Values estimated by a neural network for possibly hypothetical materials (not calculations)

ML-HSE06 + spin-orbit coupling predicts that the Ge0.65625Si0.34375–Ga0.5In0.5P heterointerface, strained to Si (001) (remark: this method failed a lab check) has a band offset VBM(first layer) − VBM(second layer) of 0.64 eV. ML-HSE06 + spin-orbit coupling predicts that the Ga0.6875In0.3125As–AlSb0.0625P0.9375 heterointerface, strained to Zn0.625Cd0.375S0.125Se0.875 (110) (remark: this method failed a lab check) has a band offset VBM(first layer) − VBM(second layer) of 0.58 eV. ML-HSE06 + spin-orbit coupling predicts that the Ge0.46875Si0.53125–Ge0.21875Si0.78125 heterointerface, strained to Si (001) (remark: this method failed a lab check) has a band offset VBM(first layer) − VBM(second layer) of 0.26 eV. ML-HSE06 + spin-orbit coupling gives the Cd0.5Zn0.5Te–CdTe heterointerface, strained to Zn0.125Cd0.875Se (001) (remark: this method failed a lab check) a band offset VBM(first layer) − VBM(second layer) of -0.10 eV. ML-HSE06 + spin-orbit coupling gives the ZnSe0.4375S0.5625–ZnS0.125Se0.8125Te0.0625 heterointerface, strained to Zn0.4375Mg0.5625S (001) (remark: this method failed a lab check) a band offset VBM(first layer) − VBM(second layer) of -0.48 eV. ML-HSE06 + spin-orbit coupling predicts that the Ge0.96875Si0.03125–Ge0.625Si0.375 heterointerface, strained to Ge0.9Sn0.1 (001) (remark: this method failed a lab check) has a band offset VBM(first layer) − VBM(second layer) of 0.17 eV. ML-HSE06 + spin-orbit coupling predicts that Al0.5625Ga0.4375P/Al0.3125Ga0.6875As0.625Sb0.375 on In0.0625Al0.9375P(001) (remark: this method failed a lab check) has a band offset VBM(first layer) − VBM(second layer) of -1.40 eV. ML-HSE06 + spin-orbit coupling gives the Ga0.6875In0.3125Sb–Al0.75In0.25Sb heterointerface, strained to In0.875Ga0.125As0.8125P0.1875 (001) (remark: this method failed a lab check) a band offset VBM(first layer) − VBM(second layer) of 0.36 eV. ML-HSE06 + spin-orbit coupling gives the Hg0.1875Mg0.8125S0.75Te0.25–Al0.9375In0.0625As heterointerface, strained to GaSb (110) (remark: this method failed a lab check) a band offset VBM(first layer) − VBM(second layer) of -0.87 eV. ML-HSE06 + spin-orbit coupling predicts that the Al0.0625Ga0.9375As0.5Sb0.5–In0.3125Al0.5625Ga0.125P heterointerface, strained to In0.375Al0.625As (001) (remark: this method failed a lab check) has a band offset VBM(first layer) − VBM(second layer) of 0.98 eV. ML-HSE06 + spin-orbit coupling predicts that Al0.5625Ga0.4375As0.3125Sb0.6875/In0.0625Al0.5625Ga0.375As0.4375Sb0.5625 on InP(001) (remark: this method failed a lab check) has a band offset VBM(first layer) − VBM(second layer) of 0.13 eV. ML-HSE06 + spin-orbit coupling gives the Ga0.0625In0.9375As–In0.125Al0.3125Ga0.5625Sb heterointerface, strained to In0.5625Al0.4375As (110) (remark: this method failed a lab check) a band offset VBM(first layer) − VBM(second layer) of -0.65 eV.